Estimated by a model fitted to DFT

ML-r2SCAN+rVV10 gives P4/mmm MnPt(101) on Fm-3m CaS(100) (remark: this method failed a lab check: work of separation) a work of separation of 0.92 J/m².
ML-r2SCAN+rVV10 gives CaZn₂P₂ (0001) (P3̄m1) with a Ba₂HfS₄ (110) (I4/mmm) overlayer a work of separation of 0.46 J/m².